Approximate values from a learned model for possibly hypothetical materials (not simulated directly):

CrB/BAs(110) contact / ML-r2SCAN / interfacial energy γ: 2.52 J/m²
LiInSeS (I212121) / ML-r2SCAN+rVV10 / isotropic average of the lattice thermal conductivity tensor at room temperature without isotopic disorder (phonon Boltzmann equation, r2SCAN meta-GGA): 6.6 W/(m·K)
Te1 Ti3 (Pm-3n, cubic), Te_Ti + Ti_Te antisite pair, charge: 0 / ML-r2SCAN / ΔE for site exchange of a nearby atom pair: 2.18 eV
VH2/ZnSe(110) contact / ML-r2SCAN / interfacial energy γ: 1.17 J/m²
Ba2 O14 P1 Sm1 Sr8 (P21/c, monoclinic) / ML-r2SCAN / bulk modulus B0: 90 GPa
Na1 O2 Sc1 (Pnma, orthorhombic) / ML-HSE06 / estimated Eg: 5.72 eV
W2Fe21Zn6 (Fm-3m) / ML-r2SCAN / bulk modulus B0: 158 GPa
junction between In0.3125Ga0.6875As and GaAs, (001) orientation, at the in-plane lattice constant of Ge / ML-HSE06 with spin–orbit coupling (remark: this method failed a lab check) / band offset CBM(GaAs) − CBM(In0.3125Ga0.6875As): 0.28 eV
Ag9 Cd3 O15 Sb1 Ta2 (P-31m, trigonal) / ML-HSE06 / estimated Eg: 1.58 eV
CuZn/CdZnTe2(001) contact / ML-r2SCAN / interfacial energy γ: 0.93 J/m²
junction between β-Al0.75In0.25GaO3 and β-Al0.5In0.25Ga1.25O3, (−201) orientation, at the in-plane lattice constant of β-AlIn0.25Ga0.75O3 / an ML model of a dielectric-dependent hybrid with spin–orbit coupling (remark: this method failed a lab check) / band offset CBM(β-Al0.5In0.25Ga1.25O3) − CBM(β-Al0.75In0.25GaO3): -0.24 eV
Ni1 Pt3 W2 (Cm, monoclinic) / ML-r2SCAN / estimated Eg: 0.00 eV
Al3 C1 Ga3 N1 Ti2 (P1, triclinic) / ML-PBEsol / bulk modulus B0: 122 GPa
Ba16HfSn15O48 (I4/m) / ML-HSE06 / ΔEf: -2.31 eV per atom
Hf4Zr4VPtSe2 (Immm) / ML-r2SCAN+rVV10 / estimated Eg: 0.00 eV
FeRh8Sn2 (Immm) / ML-r2SCAN / bare plasma frequency ωpl: 2.78 eV
BaAl4O7 (Pmn21), C on Al's site / ML-r2SCAN with HSE06 band edges (remark: further charges may be stable) / (+1/0) charge transition level above the VBM: 4.40 eV
I2 Po2 Th1 (C2/m, monoclinic) / ML-r2SCAN+rVV10 / CBM effective mass: 0.57 mₑ
Ag2 Ca2 F2 O1 Se1 (P4mm, tetragonal) / ML-r2SCAN / ion-clamped dielectric constant (r²SCAN): 4.87
Ni2 P2 Sr1 Y1 (P63/mmc, hexagonal) / ML-r2SCAN / rigidity modulus: 56 GPa
F7 I2 Ir1 Pb1 Si1 (P4/mmm, tetragonal) / ML-r2SCAN+rVV10 / estimated Eg: 1.71 eV
H39 Si41 (P-4, tetragonal) / ML-HSE06 / estimated Eg: 1.80 eV
As2 Co1 O7 Sr1 (P21/c, monoclinic) / ML-HSE06 / estimated Eg: 4.20 eV
(001) Ba3 Ga4 Hf1 Se7 Te4 surface (C2/m, monoclinic) / ML-r2SCAN+rVV10 / ionization energy: 5.30 eV